ML estimates.

We ran ML-DFT (r2SCAN) on CaNi$_3$O$_{12}$Pt$_4$ (space group Im$\bar{3}$, #204) and found that its E$_f$ is -1.05 eV atom⁻¹.
We ran ML-DFT (r2SCAN) on Al$_{16}$BiTa$_{15}$Ti$_{16}$ (space group P$\bar{3}$m1, #164) and found that its rigidity modulus is 83 GPa.
When an In(001) contact to single-layer WSSe (S side down) is calculated with ML-r2SCAN+rVV10 with HSE06 band edges (remark: this method failed a lab check), the electron injection barrier is 0.36 eV.
We ran ML-DFT (r2SCAN) on CaS$_6$Y$_5$ (space group C2/m, #12) and found that its estimated E$_{gap}$ is 0.00 eV.
When a trigonal Ni$_2$In$_3$(0001) contact on rhombohedral BiAlO$_3$(11$\bar{2}$0) is calculated with ML-r2SCAN+rVV10 with HSE06 band edges (remark: this method failed a lab check), the electron injection barrier is 0.83 eV.
When AuNbRh$_2$ (space group P4/mmm, #123) is calculated with ML-DFT (r2SCAN) (remark: without LO-TO splitting), the top zone-centre optical mode is 208 1/cm.
We ran ML-r2SCAN+rVV10 on Pm-3m TmTl(110) on F-43m ZnTe(100) (remark: this method failed a lab check) and found that its interfacial work of separation is 1.20 J/m2.
We ran ML-DFT (r2SCAN) on a neutral vacant O site in O$_{12}$S$_3$Y$_2$ (space group Pbcn, #60) (O-rich) and found that its energy of formation is 3.17 eV.